crystal, space group, case, method, remark, result
"crystalline PtW on top of amorphous zirconia, with 4.5 interfacial O atoms per nm²", -, -, ML-DFT-r2SCAN, a learned potential made the glass; this method failed a lab check, metal gate effective work function 4.8 eV
Fr2KMoCl6, Fm-3m, -, ML-r2SCAN+U+rVV10, -, m_e* 1.3 mₑ
tetragonal B7HfO4N4, P4/mmm, -, ML-DFT-r2SCAN, -, predicted bandgap energy 0.0 eV
tetragonal Ca2SbAl, P4/mmm, -, ML-DFT-r2SCAN, -, predicted bandgap energy 0.0 eV
DyTaO4, C2/c, -, ML-DFT-r2SCAN, -, hole effective mass m_h* 2.1 mₑ
amorphous (ZrO2)0.522(Al2O3)0.242(HfO2)0.236, -, -, ML-r2SCAN+rVV10, a learned potential made the glass, elastic modulus (E) 147 GPa
monoclinic Na3SiO3(OH)·H2O, P21/c, -, ML-DFT-r2SCAN, -, hole effective mass m_h* 18 mₑ
orthorhombic La2AuInTe5 (lanthanum gold indium telluride), Cmc21, -, ML-r2SCAN+rVV10, -, bulk elastic modulus 49 GPa
trigonal Pt2Zn6Be2Ti5Mg2, P-3m1, -, ML-r2SCAN+D4, -, modulus of rigidity 62 GPa
monoclinic CoNaPO4, P21/c, -, ML-DFT-HSE06, -, high-frequency relative permittivity 2.4
orthorhombic K2Pt8Si (potassium platinum silicide), Amm2, (031) slab, ML-DFT-PBEsol, -, surface energy per unit area 1.3 J/m²
V2Zn2IrW4O21, Cc, -, ML-DFT-r2SCAN, -, mean linear CTE at 300 K 5 ppm/K
orthorhombic Re3La6Br4Cl2O12, Cmmm, -, ML-DFT-HSE06, -, predicted bandgap energy 2.3 eV
Nd2NiO4, I4/mmm, "(103) surface, from the bulk band edges", ML-DFT-r2SCAN, 4f levels left out, ionisation energy 4.8 eV
I41/amd thorium tetrachloride (101) deposited on P63/mmc molybdenum ditelluride (0001), -, -, ML-r2SCAN+rVV10 with HSE06 band edges, -, valence band lineup (ThCl4 measured from MoTe2) -3.4 eV
monoclinic Cs2Na5Li3Si10 (cesium sodium lithium silicide), P21/c, -, ML-DD-r2SCANH, -, predicted bandgap energy 2.2 eV
In0.125Ga0.875As0.8125P0.1875/InAlAs (In fraction 0.0625) heterostructure (substrate: GaAs(001)), -, -, ML-HSE06+SOC, this method failed a lab check, conduction band lineup (In0.0625Al0.9375As measured from In0.125Ga0.875As0.8125P0.1875) 0.2 eV
lithium gallate (100) covered by CuAu(101), -, -, ML-r2SCAN+rVV10 with HSE06 band edges, -, n-type SBH 2.1 eV
orthorhombic SrCu2S2 (strontium copper sulfide), Fddd, -, ML-DFT-r2SCAN, -, ΔH_f -1.1 eV atom⁻¹
cubic Cr, P4132, dilute Si solute, ML-DFT-r2SCAN, -, dissolution energy from the elemental solute -0.8 eV
BiCaRuO6, P-31c, -, ML-DFT-r2SCAN, -, m_e* 2.3 mₑ
MgCo6Ge2Si4, P6/mmm, "neutral Si vacancy, Si-rich", ML-DFT-r2SCAN, -, E_form 2.3 eV
aluminum antimonide (001)/Y3Si5 interface, -, -, ML-DFT-r2SCAN, -, interfacial energy γ 0.3 J/m²
tetragonal Y-Ag-Zn compound Y2AgZn7, P-4m2, -, "ML-r2SCAN, quasi-harmonic to first order", -, average linear CTE at 300 K (r2SCAN) 16 ppm/K
monoclinic Bi2Co4ScGdO12 (001), Pm, -, ML-DFT-r2SCAN, -, ionisation energy 4.6 eV
rhenium diboride (10−10) covered by molybdenum(110), -, -, ML-r2SCAN+rVV10, this method failed a lab check, interface separation energy 5.6 J/m²
triclinic K9Al2Si2Sn3Po11, P-1, -, ML-DFT-r2SCAN, -, mean linear CTE at 300 K 25 ppm/K
yttrium oxide (110) covered by tin(100), -, -, ML-r2SCAN+rVV10, this method failed a lab check, interface separation energy 0.8 J/m²
amorphous Ti78Nb22 oxide, -, -, ML-r2SCAN+rVV10, a learned potential made the glass, formation energy per atom -3.2 eV atom⁻¹
Hf3Cd, Pm-3m, (111) surface, ML-r2SCAN+rVV10, -, electron work function 4.4 eV
amorphous W0.45Hf0.32La0.23O1.192N0.762, -, -, ML-DFT-r2SCAN, a learned potential made the glass, static dielectric constant 21
Pm-3m MgAg(111) on Pnma GeSe(100), -, -, ML-r2SCAN+rVV10 with HSE06 band edges, this method failed a lab check, n-type SBH 0.5 eV